Surrogate-model predictions

[surrogate r2SCAN+rVV10] Cu3Au(111) on top of YF3(010) (β-YF3 type) (remark: this method failed a lab check: a work of adhesion's change between two substrates): interfacial cleavage energy = 0.38 J/m2
[surrogate r2SCAN+rVV10] Pm-3m LaZn(110) on P-3m1 CaI2(0001) (remark: this method failed a lab check: work of separation): work of separation (WoS) = 0.31 J/m2
[surrogate r2SCAN+rVV10] SrCu2O2(100)/MgO2H2(0001) interface: work of separation (WoS) = 0.62 J/m2
[surrogate r2SCAN+rVV10] Pa-3 PdSb2(110) on P21/c Pt5Se4(001): work of separation (WoS) = 1.37 J/m2
[surrogate r2SCAN+rVV10] PdGa(100)/K2PtCl6(100) interface (remark: this method failed a lab check: work of separation): work of separation (WoS) = 0.47 J/m2
[surrogate r2SCAN+rVV10] InTe(110)/Pd2Si(10-10) interface: work of separation (WoS) = 1.58 J/m2
[surrogate r2SCAN+rVV10] TiGe2(111)/Zr5Te4(110) interface: work of separation (WoS) = 1.08 J/m2
[surrogate r2SCAN+rVV10] P6222 TaGe2(10-10) on Pm-3m MgAu(110): work of separation (WoS) = 1.98 J/m2
[surrogate r2SCAN+rVV10] Ar(111)/c-BN(110) interface: work of separation (WoS) = 0.21 J/m2
[surrogate r2SCAN+rVV10] Ni2In3(10-10)/Ni3Si(110) interface: work of separation (WoS) = 3.34 J/m2
[surrogate r2SCAN+rVV10] Li(111)/TbZn(111) interface: work of separation (WoS) = 1.7 J/m2
[surrogate r2SCAN+rVV10] CoGa(110)/MoO3(100) interface (remark: this method failed a lab check: work of separation): work of separation (WoS) = 1.02 J/m2
[surrogate r2SCAN+rVV10] Fd-3m Ca2Ta2O7(110) on Fm-3m Na2O(110): work of separation (WoS) = 1.28 J/m2
[surrogate r2SCAN+rVV10] Sn(100) on top of Sr-terminated SrSnO3(010) (orthorhombic perovskite type) (remark: this method failed a lab check: a work of adhesion's change between two substrates): interfacial cleavage energy = 0.75 J/m2
[surrogate r2SCAN+rVV10] Fe3O4(100)/NiB(110) interface: work of separation (WoS) = 2.14 J/m2
[surrogate r2SCAN+rVV10] P6/mmm MgB2(0001) on R-3c PrAlO3(0001) (remark: this method failed a lab check: work of separation): work of separation (WoS) = 1.38 J/m2
[surrogate r2SCAN+rVV10] Os(0001) on top of TiSi(210) (FeB type) (remark: this method has passed no lab check, and failed one on pairs that react): interfacial cleavage energy = 4.57 J/m2
[surrogate r2SCAN+rVV10] Pna21 ZnCl2(100) on Pm-3m KMgF3(100): work of separation (WoS) = 0.46 J/m2
[surrogate r2SCAN+rVV10] Cmcm ZrSi2(010) on P63/mmc Zr(0001): work of separation (WoS) = 4.52 J/m2
[surrogate r2SCAN+rVV10] CaO2H2(0001)/LiCl(100) interface: work of separation (WoS) = 0.29 J/m2
[surrogate r2SCAN+rVV10] Fd-3m Ge(100) on F-43m GaAs(100): work of separation (WoS) = 1.3 J/m2
[surrogate r2SCAN+rVV10] Ru(0001)/ZrRh3(100) interface: work of separation (WoS) = 4.78 J/m2
[surrogate r2SCAN+rVV10] Fe(110) on top of Y-terminated YB2(11−21) (aluminium diboride type) (remark: this method has passed no lab check, and failed one on pairs that react): interfacial cleavage energy = 2.86 J/m2
[surrogate r2SCAN+rVV10] W2B(001)/Fe3Si(110) interface: work of separation (WoS) = 5.2 J/m2
[surrogate r2SCAN+rVV10] MgB2(10-11)/PbS(110) interface (remark: this method failed a lab check: work of separation): work of separation (WoS) = 1.49 J/m2
[surrogate r2SCAN+rVV10] ZrGe2(010)/B6P(10-11) interface (remark: this method failed a lab check: work of separation): work of separation (WoS) = 3.02 J/m2
[surrogate r2SCAN+rVV10] NbP(001)/Sr3GeO(010) interface (remark: this method failed a lab check: work of separation): work of separation (WoS) = 1.55 J/m2
[surrogate r2SCAN+rVV10] ErSb(100)/Ni(100) interface: work of separation (WoS) = 2.62 J/m2
[surrogate r2SCAN+rVV10] Na3PaF8(110)/Si(110) interface: work of separation (WoS) = 0.78 J/m2
[surrogate r2SCAN+rVV10] cubic CuI(110)/As2Te3(201) interface: work of separation (WoS) = 0.23 J/m2
[surrogate r2SCAN+rVV10] PdTe(10-10)/NbIr3(100) interface: work of separation (WoS) = 3 J/m2
[surrogate r2SCAN+rVV10] Th(111)/YSF(0001) interface (remark: this method failed a lab check: work of separation): work of separation (WoS) = 0.97 J/m2